Values estimated by a neural network for possibly hypothetical materials (not first-principles results).

When YGa$_{6}$CuO$_{12}$ in R3, No. 146 (at 300 K) is calculated with ML-r2SCAN meta-GGA, the median free path (heat carriers) is 28.4 nm.

When Ba$_{2}$MnSnTe$_{5}$ in Cmc2$_{1}$, No. 36 (at 300 K) is calculated with ML-r2SCAN+rVV10, the median free path (heat carriers) is 12.9 nm.

When ScIrO$_{3}$ in C2/m, No. 12 (at 300 K) is calculated with ML-r2SCAN+rVV10, the median free path (heat carriers) is 66 nm.

We ran ML-r2SCAN meta-GGA on Si$_{7}$Ge$_{7}$NF in P-43m, No. 215 (at 300 K) and found that its median free path (heat carriers) is 153 nm.

We ran ML-r2SCAN+rVV10 on Cs$_{2}$Rb$_{2}$MnTe$_{2}$ in R-3m, No. 166 (at 300 K) and found that its median free path (heat carriers) is 10.5 nm.

We ran ML-r2SCAN meta-GGA on Ni(SF$_{4}$)(FH) in P2$_{1}$/c, No. 14 (at 300 K) and found that its median free path (heat carriers) is 11.1 nm.

We ran ML-r2SCAN+rVV10 on In$_{7}$Te$_{10}$ in R32, No. 155 (at 300 K) and found that its median free path (heat carriers) is 59 nm.

We ran ML-r2SCAN meta-GGA on Cs$_{4}$AlTlAg$_{2}$H$_{12}$ in P-1, No. 2 (at 300 K) and found that its median free path (heat carriers) is 13.1 nm.

We ran ML-r2SCAN+rVV10 on SrCa$_{2}$As$_{2}$ in P-3m1, No. 164 (at 300 K) and found that its median free path (heat carriers) is 25.7 nm.

We ran ML-r2SCAN meta-GGA on BaCaAg$_{2}$P$_{2}$ in P-3m1, No. 164 (at 300 K) and found that its median free path (heat carriers) is 16.3 nm.

We ran ML-r2SCAN+U on Ni$_{4}$Nb$_{2}$O$_{9}$ in P-3c1, No. 165 (at 300 K) and found that its median free path (heat carriers) is 58 nm.

We ran ML-r2SCAN+U+rVV10 on CoNi$_{3}$O$_{8}$ in R-3m, No. 166 (at 300 K) and found that its median free path (heat carriers) is 166 nm.

We ran ML-r2SCAN meta-GGA on BaBe(CO$_{3}$)$_{2}$ in P2$_{1}$/m, No. 11 (at 300 K) and found that its median free path (heat carriers) is 8.1 nm.

When Bi$_{4}$Se$_{5}$S in Cm, No. 8 (at 300 K) is calculated with ML-r2SCAN+rVV10, the median free path (heat carriers) is 25.9 nm.

When Sr$_{5}$V$_{3}$O$_{12}$F in P6$_{3}$/m, No. 176 (at 300 K) is calculated with ML-r2SCAN meta-GGA, the median free path (heat carriers) is 12.1 nm.

When double perovskite Sr$_{2}$SmSbO$_{6}$ (at 300 K) is calculated with ML-r2SCAN meta-GGA, the median free path (heat carriers) is 27.6 nm.